Estimates, from a fitted model

# ML-estimated bandgap [eV]; ML-estimated enthalpy of formation ΔH_f [eV atom⁻¹]; ML-estimated elastic modulus [GPa]; ML-estimated melting point [K]
Gd2ScInS6 = 1.54 -1.9 85 1578
ZrS0.3Te0.7Se = 0.54 -1.4 53 1584
Ca0.41Sm1.59CoO4 = 2.24 -3.0 178 1988
SnSbSCl2 = 1.87 -0.72 29.3 601
EuH3 = 1.99 -0.55 71 961
Cd0.94Zn0.06Te = 1.54 -0.51 39.1 1278
Sn0.6In0.4S = 1.16 -0.57 48.9 968
Br1.3CsI1.7Pb = 2.09 -1.2 18.0 775